{"compound": "Sr3TeS2", "space_group": "P-3m1, No. 164", "method": "ML-r2SCAN+rVV10 and r2SCAN", "largest ω_LO among the polar modes [cm-1]": 265}
{"compound": "Ag2Ge(SO4)2", "space_group": "P-1", "method": "ML-r2SCAN", "largest ω_LO among the polar modes [cm-1]": 1234}
{"compound": "BrO2", "space_group": "P63", "method": "ML-r2SCAN+rVV10 and r2SCAN", "largest ω_LO among the polar modes [cm-1]": 887}
{"compound": "CsNaS", "space_group": "P4/nmm", "method": "ML-r2SCAN and r2SCAN+rVV10", "largest ω_LO among the polar modes [cm-1]": 268}
{"compound": "Pd2Bi2O7", "space_group": "Fd-3m, No. 227", "method": "ML-r2SCAN", "largest ω_LO among the polar modes [cm-1]": 604}
{"compound": "LiInAs2O7", "space_group": "P21, No. 4", "method": "ML-r2SCAN", "largest ω_LO among the polar modes [cm-1]": 975}
{"compound": "Tl2Ga2Te3Se", "space_group": "C2", "method": "ML-r2SCAN+rVV10 and r2SCAN", "largest ω_LO among the polar modes [cm-1]": 242}
{"compound": "Ce4PoSe3Cl4", "space_group": "P4/nmm", "method": "ML-r2SCAN+U and HSE06", "largest ω_LO among the polar modes [cm-1]": 246}
{"compound": "Ba2Ag2TeOF2", "space_group": "P4mm, No. 99", "method": "ML-r2SCAN", "largest ω_LO among the polar modes [cm-1]": 427}
{"compound": "PtB2Mo4O16", "space_group": "C2/c, No. 15", "method": "ML-r2SCAN+rVV10 and r2SCAN", "largest ω_LO among the polar modes [cm-1]": 1173}
{"compound": "Pb(IO3)2", "space_group": "P21, No. 4", "method": "ML-r2SCAN and r2SCAN+rVV10", "largest ω_LO among the polar modes [cm-1]": 813}
{"compound": "F2SbP", "space_group": "I-42d, No. 122", "method": "ML-r2SCAN and r2SCAN+rVV10", "largest ω_LO among the polar modes [cm-1]": 607}
{"compound": "Li7NbO6", "space_group": "R3, No. 146", "method": "ML-r2SCAN", "largest ω_LO among the polar modes [cm-1]": 809}
{"compound": "BaSc2S4", "space_group": "Pnma", "method": "ML-r2SCAN and r2SCAN+rVV10", "largest ω_LO among the polar modes [cm-1]": 387}
{"compound": "BiP12Ir3O36", "space_group": "Aea2, No. 41", "method": "ML-r2SCAN and HSE06", "largest ω_LO among the polar modes [cm-1]": 1369}
{"compound": "CaOs2O6", "space_group": "Pmc21, No. 26", "method": "ML-r2SCAN+rVV10 and r2SCAN", "largest ω_LO among the polar modes [cm-1]": 820}